Values estimated by a neural network for possibly hypothetical materials (not simulated directly).

ML-r2SCAN+rVV10 predicts that 1L-ZrS2 on a NbC(100) electrode has an ideal work of separation (unrelaxed) of 1.06 J/m².

ML-r2SCAN+rVV10 gives 1L-phosphorene on an As(01-12) electrode an ideal work of separation (unrelaxed) of 0.39 J/m².

ML-r2SCAN+rVV10 predicts that monolayer SnSe2 on ZrSiSe has an ideal work of separation (unrelaxed) of 0.25 J/m².

ML-r2SCAN+rVV10 gives 1L-BiOCl on a TaN(110) electrode an ideal work of separation (unrelaxed) of 2.50 J/m².

ML-r2SCAN+rVV10 gives 1L-phosphorene on a Bi(01-12) electrode an ideal work of separation (unrelaxed) of 0.40 J/m².

ML-r2SCAN+rVV10 predicts that 1L-InSe on a Pd(111) electrode has an ideal work of separation (unrelaxed) of 1.16 J/m².

ML-r2SCAN+rVV10 gives 1L-WS2 on an AuIn2(111) electrode an ideal work of separation (unrelaxed) of 0.40 J/m².

ML-r2SCAN+rVV10 predicts that 1L-Bi2Te3 on a Pt3Sn(111) electrode has an ideal work of separation (unrelaxed) of 1.13 J/m².

ML-r2SCAN+rVV10 predicts that 1L-Bi2Te3 on a TiN(110) electrode has an ideal work of separation (unrelaxed) of 1.44 J/m².

ML-r2SCAN+rVV10 gives monolayer GeS on In(001) an ideal work of separation (unrelaxed) of 0.46 J/m².

ML-r2SCAN+rVV10 predicts that 1L-SnS on a TiSe2 electrode has an ideal work of separation (unrelaxed) of 0.35 J/m².

ML-r2SCAN+rVV10 gives 1L-GeS on an As(0001) electrode an ideal work of separation (unrelaxed) of 0.32 J/m².

ML-r2SCAN+rVV10 gives monolayer h-BN on Pd(100) an ideal work of separation (unrelaxed) of 0.62 J/m².

ML-r2SCAN+rVV10 predicts that monolayer Sb2Te3 on Ca2N has an ideal work of separation (unrelaxed) of 2.02 J/m².

ML-r2SCAN+rVV10 predicts that 1L-MoSe2 on a Ti2CCl2 electrode has an ideal work of separation (unrelaxed) of 0.29 J/m².

ML-r2SCAN+rVV10 gives monolayer α-In2Se3 (octahedral In down) on CoSi2(111) an ideal work of separation (unrelaxed) of 1.21 J/m².

ML-r2SCAN+rVV10 gives 1L-GaSe on a VTe2 electrode an ideal work of separation (unrelaxed) of 0.25 J/m².

ML-r2SCAN+rVV10 gives 1L-α-In2Se3 (tetrahedral In down) on a Mo(111) electrode an ideal work of separation (unrelaxed) of 4.82 J/m².

ML-r2SCAN+rVV10 gives monolayer MoSi2N4 on Sb(01-12) an ideal work of separation (unrelaxed) of 0.31 J/m².

ML-r2SCAN+rVV10 predicts that 1L-Bi2Te3 on a Pd(111) electrode has an ideal work of separation (unrelaxed) of 1.86 J/m².

ML-r2SCAN+rVV10 predicts that 1L-SnSe2 on a Nb(100) electrode has an ideal work of separation (unrelaxed) of 7.04 J/m².

ML-r2SCAN+rVV10 gives monolayer ZrSe2 on Cu(110) an ideal work of separation (unrelaxed) of 1.13 J/m².

ML-r2SCAN+rVV10 gives 1L-Sb2Te3 on a Pt3Sn(111) electrode an ideal work of separation (unrelaxed) of 1.30 J/m².

ML-r2SCAN+rVV10 predicts that 1L-ZrSe2 on a Sb(01-12) electrode has an ideal work of separation (unrelaxed) of 0.36 J/m².